copper(111) deposited on β-silicon nitride-structured silicon nitride (10−10) was studied in ML-r²SCAN+rVV10 (remark: this method failed a lab check), where its work of separation equals 1.94 J/m².

Within ML-r²SCAN+rVV10, magnesium(0001) deposited on TaN-terminated ε-TaN-structured tantalum nitride (11−21) (remark: this method failed a lab check) is found to have a work of separation of 1.98 J/m².

rhodium(111) deposited on Ca-terminated calcium zirconate (010) was studied in ML-r²SCAN+rVV10 (remark: this method failed a lab check), where its work of separation equals 1.33 J/m².

Within ML-r²SCAN+rVV10, tantalum(110) deposited on Ta-terminated tungsten carbide-structured tantalum nitride (0001) (remark: this method failed a lab check) is found to have a work of separation of 5.82 J/m².

Within ML-r²SCAN+rVV10, TiN(001) on HfO2(101) (tetragonal zirconia structure) (remark: this method failed a lab check) is found to have a work of separation of 1.44 J/m².

Os(0001) on MoSi2(001) (molybdenum disilicide structure) was studied in ML-r²SCAN+rVV10 (remark: this method failed a lab check), where its work of separation equals 4.83 J/m².

chromium(110) deposited on Ga-terminated Ti2GaC(0001) was studied in ML-r²SCAN+rVV10 (remark: this method failed a lab check), where its work of separation equals 3.63 J/m².

antimony(0001) deposited on titanium monoboride (210) was studied in ML-r²SCAN+rVV10 (remark: this method failed a lab check), where its work of separation equals 1.53 J/m².